Properties predicted by machine learning for possibly hypothetical materials (not calculations)

| Compound | Symmetry | Method | Remark | Result |
|---|---|---|---|---|
| Hf3SnO8 | C2/c | ML-DFT (r2SCAN) | - | static dielectric constant ε0 19 |
| ordered Mg0.75Zn0.25Te | I-42m | ML-r2SCAN+rVV10 | - | E_form -0.9 eV atom⁻¹ |
| LiWO3 | Pnma | ML-DFT (r2SCAN) | - | bulk modulus B0 163 GPa |
| amorphous In61Sn29Ga10 oxide | - | ML-r2SCAN+rVV10 | a learned potential made the glass | Young's modulus E 115 GPa |
| NCu6Zn5 | Cmmm | ML-DFT (r2SCAN) | - | estimated band gap 0.0 eV |
| FeZn13/diamond(001) interface | - | ML-r2SCAN with HSE06 band edges | this method failed a lab check | n-type Schottky barrier height 4.7 eV |
| Ca4Mg11V7CrIrO28 | P-1 | ML-HSE06, on the structure from r2SCAN+U | - | ε∞ 4.2 |
| C10H14CoN8O2(20-1) surface | C2/m | ML-DFT (r2SCAN) | - | ionization potential (IP) 4.9 eV |